Rough figures, taken from calculations and perturbed at random.

This section concerns the chlorine interstitial at the interface between AlAs and the GaAs(001) substrate (1.56×10¹⁴ per cm²), whose segregation energy (from the interior of AlAs) in approximate DFT-r2SCAN is about -0.10 eV.
Our approximate DFT-HSE06 estimate of the segregation energy (from the interior of In0.5Ga0.5P) for an interfacial Cd impurity occupying the Al, Ga or In site in the In0.5Al0.5P-on-In0.5Ga0.5P(001) heterostructure (1.55×10¹⁴ per cm²) is about 0.01 eV.
Approximate DFT-r2SCAN | an interfacial Ge impurity occupying the Al, Ga or In site in the In0.5Al0.5P-on-In0.5Ga0.5P(001) heterostructure (1.55×10¹⁴ per cm²) | segregation energy (from the interior of In0.5Al0.5P) | 0.0 eV
Note on the GaP/Si(001) interface containing Br interstitials (1.69×10¹⁴ per cm²): segregation energy (from the interior of GaP) with approximate DFT-r2SCAN is about -0.41 eV.
In approximate DFT-r2SCAN, the segregation energy (from the interior of InP) associated with interfacial Se occupying As or P lattice sites in the In0.5Ga0.5As/InP(001) heterostructure (1.43×10¹⁴ per cm²) is -0.03 eV.
Approximate DFT-r2SCAN puts the segregation energy (from the interior of Si) for the Si0.5Ge0.5/Si(111) interface containing F interstitials (0.65×10¹⁴ per cm²) (remark: the alloy is an ordered stand-in) at about -0.05 eV.
The entry for interfacial Zn occupying Al or In lattice sites in the In0.5Al0.5As/InP(001) heterostructure (1.43×10¹⁴ per cm²) records the approximate DFT-r2SCAN segregation energy (from the interior of InP) as about -0.1 eV.
Within the approximate DFT-r2SCAN approximation, the segregation energy (from the interior of In0.5Ga0.5P) for an interfacial Ge impurity occupying the Al, Ga or In site in the In0.5Al0.5P-on-In0.5Ga0.5P(001) heterostructure (1.55×10¹⁴ per cm²) takes the value -0.04 eV.
The approximate DFT-r2SCAN value of the segregation energy (from the interior of Si0.5Ge0.5) for the Si0.5Ge0.5/Si(110) interface containing Cu interstitials (0.6×10¹⁴ per cm²) (remark: the alloy is an ordered stand-in) is about -0.18 eV.
Approximate DFT-HSE06 segregation energy (from the interior of GaAs) for interfacial In occupying Al or Ga lattice sites in the Al0.25Ga0.75As/GaAs(001) heterostructure (1.56×10¹⁴ per cm²): -0.01 eV.
